The numbers that follow are not calculations or measurements: all are machine-learned estimates of what the specified method would give. Some random noise has been added.

Q: What is the estimated r2SCAN dopant segregation energy (positive if the dopant prefers the semiconductor interior to every interface site) for the Zr interstitial at the junction of W (bcc) and Ge(111) (remark: an idealized interface)? A: -3.14 eV.
Evaluating the interfacial segregation energy (energy at the preferred interface site, taking the semiconductor interior as zero) for a single S atom replacing Si sitting between the Ti3Cu4 film and the Si(110) surface (remark: an idealized interface) with estimated r2SCAN gives about -3.0 eV.
Estimated r2SCAN puts the energy of segregation (dopant at the optimal interface site minus dopant in the semiconductor) for In on a host lattice site at an interface site in the Mo8P5 (relaxed from COD 1527600)/Si(111) stack (remark: an idealized interface) at -1.9 eV.
Note that the estimated r2SCAN interfacial segregation energy (energy at the preferred interface site, taking the semiconductor interior as zero) for the H_i defect located at the Si(001)/Hf (hcp) boundary (remark: an idealized interface) is -1.9 eV.
Within estimated r2SCAN, the dopant segregation energy (positive if the dopant prefers the semiconductor interior to every interface site) for the Si-on-Ge substitution at the buried interface of NiSi2 (fluorite type)-covered Ge(111) (remark: an idealized interface) comes to -0.1 eV.
Using estimated r2SCAN, we find that the interfacial segregation energy for a single B atom replacing Si located at the Si(111)/Cu (fcc) boundary (remark: an idealized interface) is about -0.70 eV.
The predicted minimum segregation energy (interface minus semiconductor interior, at the most favourable site) for an extra Mo atom between lattice sites where amorphous Sc0.6La0.4O1.5 meets Si(001) (remark: an idealized interface; a learned potential made the glass), using estimated r2SCAN, is 0.3 eV.
We consider the Pt interstitial at the buried interface of Ta (bcc)-covered Si(110) (remark: an idealized interface), for which the estimated r2SCAN energy of segregation (dopant at the optimal interface site minus dopant in the semiconductor) is -3.1 eV.
For an interface between Pt3Ga and Si(001) containing Ge occupying one Si site (remark: an idealized interface), the estimated r2SCAN minimum segregation energy (interface minus semiconductor interior, at the most favourable site) is about -0.25 eV.
With exchange and correlation described by estimated r2SCAN, the segregation energy per dopant atom for the LaGe/SiGe(110) interface with Al at an interstitial site (remark: an idealized interface) is about -2.5 eV.
